Learned estimates of DFT results (not simulated directly).

[ML-r²SCAN with HSE06 band edges] MgAg₂GeSe₄ in Pmn2₁, V(Mg), Δμ at the growth limit of lowest defect ΔH_f (remark: further charges may be stable): midgap formation energy = 0.8 eV
[ML-r²SCAN with HSE06 band edges] ZrGe₂O₆ in C2/c, Hᵢ, Δμ at the growth limit of lowest defect ΔH_f (remark: further charges may be stable): midgap formation energy = 0.3 eV
[ML-r²SCAN with HSE06 band edges] Sc₂Ge₂O₇ in C2/m, Si(Ge), Δμ at the growth limit of lowest defect ΔH_f (remark: further charges may be stable): midgap formation energy = 0.0 eV
[an ML model of the study of a defect (r²SCAN, against HSE06's band edges)] Ti₂AgNdO₆ in Pmc2₁, Cu(Ti) (remark: further charges may be stable): formation energy of the defect with the Fermi level at mid-gap, under growth conditions that favour it = 0.4 eV
[ML-r²SCAN with HSE06 band edges] CaCuO2 in P21/c, O on Ca's site, in the growth that favours it most (remark: further charges may be stable): midgap formation energy = 2.8 eV
[ML-r²SCAN+rVV10 with HSE06 band edges] NbK₃Se₄ in Pnma, C(Se), Δμ at the growth limit of lowest defect ΔH_f (remark: further charges may be stable): midgap formation energy = 4.1 eV
[an ML model of the study of a defect (r²SCAN, against HSE06's band edges)] AlHg₂CuSe₄ in I-4, Hᵢ (remark: further charges may be stable): formation energy of the defect with the Fermi level at mid-gap, under growth conditions that favour it = 1.1 eV
[ML-r²SCAN with HSE06 band edges] scheelite-type ZrGeO₄, Al(Zr), Δμ at the growth limit of lowest defect ΔH_f (remark: further charges may be stable): midgap formation energy = 1.8 eV